* Al3Co28Pd3Pt14 in P31m: ML-DFT (r2SCAN) absorption of a small sphere in water (400 to 700 nm) 14 μm²/μm³
* Mg5Au4In in P4/mmm: ML-DFT (r2SCAN) absorption of a small sphere in water (400 to 700 nm) 8.6 μm²/μm³
* Ga2Al17 in R-3m: ML-DFT (r2SCAN) absorption of a small sphere in water (400 to 700 nm) 2.3 μm²/μm³
* SrRh3Al2 in P-3m1: ML-DFT (r2SCAN) absorption of a small sphere in water (400 to 700 nm) 22 μm²/μm³
* Sc6TiGa5Co12 in Cmmm: ML-DFT (r2SCAN) absorption of a small sphere in water (400 to 700 nm) 11 μm²/μm³
* Ti2InPt3 in P4/mmm: ML-DFT (r2SCAN) absorption of a small sphere in water (400 to 700 nm) 14 μm²/μm³
* Hf5PtZn4 in P4/mmm: ML-DFT (r2SCAN) absorption of a small sphere in water (400 to 700 nm) 15 μm²/μm³
* PdAlTe4 in P2/m: ML-r²SCAN+rVV10 absorption of a small sphere in water (400 to 700 nm) 19 μm²/μm³